{"formula": "PdHg(110) grown on CdZnTe2(001) [zincblende (100)]", "xc": "ML-r²SCAN+rVV10", "remark": "this method failed a lab check", "work of separation per unit area [J/m²]": 0.93}
{"formula": "Cu2SiSe3(010) grown on Sr2TiO4(001), lattice match 2", "xc": "ML-r²SCAN+rVV10", "remark": "this method failed a lab check", "work of separation per unit area [J/m²]": 1.02}
{"formula": "AgCu2PS4(110) grown on HfO2(010) (Pbca)", "xc": "ML-r²SCAN+rVV10", "remark": "this method failed a lab check", "work of separation per unit area [J/m²]": 0.66}
{"formula": "Ta2C(10-10) grown on CuGaSe2(110)", "xc": "ML-r²SCAN+rVV10", "remark": "this method failed a lab check", "work of separation per unit area [J/m²]": 2.90}
{"formula": "CaGe2O5(10-1) grown on rhombohedral Al2O3(0001)", "xc": "ML-r²SCAN+rVV10", "remark": "this method failed a lab check", "work of separation per unit area [J/m²]": 1.72}
{"formula": "P4/mmm NbIr(101) on P6/mmm CoSn(0001)", "xc": "ML-r²SCAN+rVV10", "remark": "this method failed a lab check", "work of separation per unit area [J/m²]": 4.34}
{"formula": "Ta2C(10-10) grown on TiSb2(112)", "xc": "ML-r²SCAN+rVV10", "remark": "this method failed a lab check", "work of separation per unit area [J/m²]": 3.49}
{"formula": "PbS(100) grown on Ge(100), lattice match 2", "xc": "ML-r²SCAN+rVV10", "remark": "this method failed a lab check", "work of separation per unit area [J/m²]": 0.83}
{"formula": "Fm-3m ScSb(100) on P4132 Mo3Al2C(100)", "xc": "ML-r²SCAN+rVV10", "remark": "this method failed a lab check", "work of separation per unit area [J/m²]": 2.25}
{"formula": "PbI2(0001) [4H polytype] grown on Li3As(10-10)", "xc": "ML-r²SCAN+rVV10", "remark": "this method failed a lab check", "work of separation per unit area [J/m²]": 0.25}
{"formula": "Ta(110) grown on HfSiO4(100)", "xc": "ML-r²SCAN+rVV10", "remark": "this method failed a lab check", "work of separation per unit area [J/m²]": 1.84}
{"formula": "PdCoO2(01-12) grown on SrMg2N2(0001)", "xc": "ML-r²SCAN+rVV10", "remark": "this method failed a lab check", "work of separation per unit area [J/m²]": 1.58}
{"formula": "Ti2InN(0001) grown on CaTe(100)", "xc": "ML-r²SCAN+rVV10", "remark": "this method failed a lab check", "work of separation per unit area [J/m²]": 1.41}
{"formula": "Ta3N5(001) grown on Cu3NbS4(110)", "xc": "ML-r²SCAN+rVV10", "remark": "this method failed a lab check", "work of separation per unit area [J/m²]": 1.15}
{"formula": "P6422 TaSi2(0001) on P4/nmm SnO(001)", "xc": "ML-r²SCAN+rVV10", "remark": "this method failed a lab check", "work of separation per unit area [J/m²]": 1.14}
{"formula": "Nb3Sn(100) grown on LaSF(001)", "xc": "ML-r²SCAN+rVV10", "remark": "this method failed a lab check", "work of separation per unit area [J/m²]": 1.65}